| Crystal | Functional | Remark | Shift in threshold voltage [V] |
|---|---|---|---|
| amorphous SiO2/HfO2 stack with an oxide layer whose cations are 50% tin and 50% strontium | ML-r2SCAN | a learned potential made the glass; this method failed a lab check; the HfO2 is largely crystalline | -0.634 |
| amorphous SiO2/HfO2 stack with an oxide layer whose cations are 50% germanium and 50% thallium | ML-r2SCAN | a learned potential made the glass; this method failed a lab check; the HfO2 is largely crystalline | -0.807 |
| amorphous SiO2/HfO2 stack with an oxide layer whose cations are 75% barium and 25% tin | ML-r2SCAN | a learned potential made the glass; this method failed a lab check; the HfO2 is largely crystalline | -1.099 |
| amorphous SiO2/HfO2 stack with an oxide layer whose cations are 75% gadolinium and 25% gallium | ML-r2SCAN | a learned potential made the glass; this method failed a lab check; the HfO2 is largely crystalline | -0.345 |
| amorphous SiO2/HfO2 stack with an oxide layer whose cations are 75% lead and 25% magnesium | ML-r2SCAN | a learned potential made the glass; this method failed a lab check; the HfO2 is largely crystalline | -0.817 |
| amorphous SiO2/HfO2 stack with an oxide layer whose cations are 50% lanthanum and 50% molybdenum | ML-r2SCAN | a learned potential made the glass; this method failed a lab check; the HfO2 is largely crystalline | -0.442 |
| amorphous SiO2/HfO2 stack with an oxide layer whose cations are 75% beryllium and 25% phosphorus | ML-r2SCAN | a learned potential made the glass; this method failed a lab check; the HfO2 is largely crystalline | 0.016 |
| amorphous SiO2/HfO2 stack with an oxide layer whose cations are 75% gallium and 25% lutetium | ML-r2SCAN | a learned potential made the glass; this method failed a lab check; the HfO2 is largely crystalline | 0.026 |
| amorphous SiO2/HfO2 stack with an oxide layer whose cations are 75% samarium and 25% niobium | ML-r2SCAN | a learned potential made the glass; this method failed a lab check; the HfO2 is largely crystalline | -0.357 |
| amorphous SiO2/HfO2 stack with an oxide layer whose cations are 75% ytterbium and 25% tantalum | ML-r2SCAN | a learned potential made the glass; this method failed a lab check; the HfO2 is largely crystalline | -0.171 |
| amorphous SiO2/HfO2 stack with an oxide layer whose cations are 75% boron and 25% magnesium | ML-r2SCAN | a learned potential made the glass; this method failed a lab check; the HfO2 is largely crystalline | -0.269 |
| amorphous SiO2/HfO2 stack with an oxide layer whose cations are 75% cesium and 25% thallium | ML-r2SCAN | a learned potential made the glass; this method failed a lab check; the HfO2 is largely crystalline | -2.006 |